Surrogate-model predictions

Fm-3m MgS(100) on Immm LiC(011) by estimated r2SCAN+rVV10 => work of separation per unit area 0.72 J/m2
Im-3m Ta(111) on R-3m Ti5Al2C3(0001) by estimated r2SCAN+rVV10 => work of separation per unit area 3.89 J/m2
NiAl(110) on Mo2N(100) (anti-anatase structure) by estimated r2SCAN+rVV10 (remark: this method has passed no lab check, and failed one on pairs that react) => interface separation energy 2.99 J/m2
Mn5Ge3(10-10) [P63/mcm]/YSi2(10-10) [P6/mmm] interface by estimated r2SCAN+rVV10 => work of separation per unit area 2.12 J/m2
ScSb(100) [Fm-3m]/B13C2(0001) [R-3m] interface by estimated r2SCAN+rVV10 => work of separation per unit area 1.91 J/m2
Ni(100) [Fm-3m]/AlN(11-20) [P63mc] interface by estimated r2SCAN+rVV10 (remark: this method failed a lab check: work of separation) => work of separation per unit area 2.33 J/m2
P6/mmm FeSn(20-21) on Fm-3m Co(111) by estimated r2SCAN+rVV10 => work of separation per unit area 3.06 J/m2
F-43m NiMnSb(110) on P3121 GaAsO4(01-12) by estimated r2SCAN+rVV10 (remark: this method failed a lab check: work of separation) => work of separation per unit area 1.36 J/m2
LiPd(0001) [P-6m2]/BN(0001) [P63/mmc] interface by estimated r2SCAN+rVV10 (remark: this method failed a lab check: work of separation) => work of separation per unit area 0.56 J/m2
HfRu(111) [Pm-3m]/Nb5N6(0001) [P63/mcm] interface by estimated r2SCAN+rVV10 => work of separation per unit area 3.55 J/m2
YRh2(100) [Fd-3m]/ThTe(110) [Pm-3m] interface by estimated r2SCAN+rVV10 => work of separation per unit area 3.03 J/m2
SrMg(110) [Pm-3m]/Hf(10-10) [P63/mmc] interface by estimated r2SCAN+rVV10 => work of separation per unit area 1.88 J/m2